Surrogate-model predictions for known or invented materials (not calculations).

* Al3Zr on an a-HfO2 substrate, interfacial oxygen 2 nm⁻²: ML-r2SCAN (remark: a learned potential made the glass; this method failed a lab check) effective work function 3.59 eV
* ZrSi3 on amorphous HfO2: ML-r2SCAN (remark: a learned potential made the glass; this method failed a lab check) effective work function 3.79 eV